# Learned estimates of DFT results for known or invented materials

compound & space group & theory & universal anisotropy index \\
\hline
Sr4La5C18 & C2/c & ML-r²SCAN & 3.4 \\
Hf$_{2}$AsRu & P4/mmm, #123 & ML-r²SCAN & 0.85 \\
V$_{2}$Zn$_{4}$S$_{13}$ & P-1, #2 & ML-r2SCAN+rVV10 & 1.93 \\
CaSn$_{2}$O$_{5}$ & P-1, #2 & ML-r2SCAN+U & 0.99 \\
Be$_{6}$Zn$_{3}$Bi$_{3}$P$_{7}$ & P2$_{1}$3, #198 & ML-r2SCAN+rVV10 & 0.184 \\
SrHf$_{3}$Zr$_{3}$SiAs$_{4}$O$_{16}$ & P-1, #2 & ML-r2SCAN+U & 1.24 \\
Sc$_{4}$ZnPtGa$_{2}$ & R-3m, #166 & ML-r²SCAN & 1.13 \\
Sr$_{6}$Y$_{3}$MgSc$_{5}$Te$_{19}$ & P-1, #2 & ML-r2SCAN+rVV10 & 0.57 \\